Estimated by a model fitted to DFT

surrogate r2SCAN+rVV10 run on PdAs₂ (100) on Ba₂PbO₄ (001) (remark: this method failed a lab check: work of separation) finished: work of separation = 1.62 J m-2
surrogate r2SCAN+rVV10 run on I4/mcm Cr5B3(001) on Pnma TiSi(110) finished: work of separation = 4.72 J m-2
surrogate r2SCAN+rVV10 run on BeO (0001)A on CdTe (111)B finished: work of separation = 0.66 J m-2
surrogate r2SCAN+rVV10 run on InSb (110) on cubic PbTiO₃ (110) finished: work of separation = 0.64 J m-2